Surrogate-model predictions

[ML-estimated HSE06] monoclinic hafnia in P2_1/c, interstitial beryllium atom paired with an oxygen vacancy defect (remark: shallow levels aren't counted): acceptor ionization energy (0/−1) = 5.09 eV
[ML-HSE06] 4H-silicon carbide, ruthenium replacing carbon paired with gallium replacing carbon: pair binding energy for Ga_C^{-1} + Ru_C^{+2} ⇌ (Ga_C-Ru_C)^{+1} (positive = bound) = 1.23 eV